Estimates, from a fitted model

# ML-estimated thermal expansion coefficient [10⁻⁶/K]; ML-estimated volume per atom [Å³ per atom]; ML-estimated highest optical phonon frequency [cm⁻¹]
strontium orthogermanate: 11, 15.0, 793
Li0.4WO2.94Se0.06: 10, 12.1, 976
Rb3Pd2H7: 33, 19.1, 2018
Al₁.₉₇₇Fe₀.₀₂₈Si₀.₉₆₅₁Sn₀.₀₂₉₈O₅: 6.8, 10.1, 1095
rhombohedral Fe₄Pb₃O₁₂ (R3̄): 6.9, 11.8, 655
CoAlCrO₄: 7.2, 9.9, 740
CaFe(SeO₃)₂: 14, 14.0, 851
Hf₄C₃: 6.2, 14.0, 635
BaCu1.8In0.2P2: 14, 19.9, 318
SiRh₄C₄: 8.0, 11.3, 998
Sm₁.₉₇Dy₀.₀₃O₃: 10, 15.6, 566
triclinic TlBiSe₂O₈ (P1̄): 18, 15.1, 878
Ca₂Si₃Ir: 12, 19.9, 426
W2TiPC2: 6.1, 11.6, 680
Cs2NiS2: 28, 33, 433
LaMn2: 13, 20, 235